Rough figures, taken from calculations and perturbed at random.

Estimated association energy for V_{N}^{•} + V_{Si}^{×} ⇌ (V_{N}-V_{Si})^{•} (positive = bound) for the V_{N}–V_{Si} pair in beta-silicon nitride (remark: v_Si can rearrange into a lower defect) (approximate PBE0): 3.4 eV.
We consider the Ca_{Al}–Ge_{Al} pair in sapphire (alumina), for which the approximate HSE06 hybrid DFT metastable (0/-1) acceptor level above the valence band is 6.72 eV.
Note that the approximate HSE06 + spin-orbit coupling valence-band offset (Si0.3125Ge0.6875 minus Si0.125Ge0.875) for Si0.3125Ge0.6875/Si0.125Ge0.875 on Si0.15625Ge0.84375(001) is -0.10 eV.
We consider crystalline NiPt on amorphous ZrO2 (remark: a learned potential made the glass), for which the approximate r2SCAN meta-GGA unrelaxed Wad is about 1.53 J/m2.
The approximate r2SCAN meta-GGA result for the migration barrier in the (0 0 1) plane of tin interstitial migration in hexagonal boron nitride (2+ charge state) is about 0.51 eV.
The approximate r2SCAN+rVV10 with HSE06 band edges data give the valence-band offset (GaSe minus SnSe) for SnSe on GaSe (remark: this method failed a lab check: barrier for holes) as about -1.55 eV.
As for the Ta2C/InP(110) interface (remark: this method failed its lab check), the Schottky barrier height for electrons with approximate r2SCAN with HSE06 band edges comes out at 0.13 eV.
Our approximate r2SCAN+rVV10 with HSE06 band edges estimate of the Schottky barrier height for electrons for the VSe2/ZrNCl monolayer contact (remark: this method failed a lab check: a barrier's change between two contacts, against spectra) is 0.69 eV.
If you need the valence-band offset (WS2 minus MoSSe) for a MoSSe/WS2 heterobilayer (remark: this method failed a lab check: barrier for holes), approximate r2SCAN+rVV10 with HSE06 band edges gives -0.19 eV.
We report the approximate r2SCAN+rVV10 with HSE06 band edges conduction-band offset (CuBSe2 minus BN) for I-42d CuBSe2(101)/F-43m BN(110) as about -0.32 eV.
Estimated valence-band offset (KErS2 minus BaS3) for R-3m KErS2(0001)/P-42_1m BaS3(101) (remark: 4f levels left out) (approximate r2SCAN+rVV10 with HSE06 band edges): -0.09 eV.
Approximate HSE06 + spin-orbit coupling predicts the dopant segregation energy referenced to the bulk for P in a void of the film (site 2, with 1 Ni and 6 Si as neighbours) at a contact of amorphous Ni0.50Si0.50 on Si, sample 3 to be about -0.21 eV.
At the approximate LDA (VASP, on a learned potential's structure, mesh ang: 32) level, the GB segregation energy E_seg per defect for a Σ11(113) grain boundary in iridium with silicon replacing the host atom at the most spacious site is about -0.24 eV.
For migration of the O_{N}–V_{N} pair in GaN (gallium nitride) (2+ charge state) (remark: The guest and the vacancy have formal charges of one sign, so they may repel, and be kept together only by the definition), the migration barrier in the (0 0 1) plane at the approximate HSE06 hybrid DFT level of theory is about 4.3 eV.
Property: association energy for C_{O}^{•••••} + W_{In}^{•••} ⇌ (C_{O}-W_{In})^{••••••••} (positive = bound); system: the C_{O}–W_{In} pair in bixbyite indium oxide (Ia-3, No. 206) (remark: the host may rearrange around C_O–W_In(+8); C_O–W_In(+8) may not be converged; C_O(+5) may not be converged; a level of C_O–W_In may be missing); approximate PBE0 value: -4.8 eV.
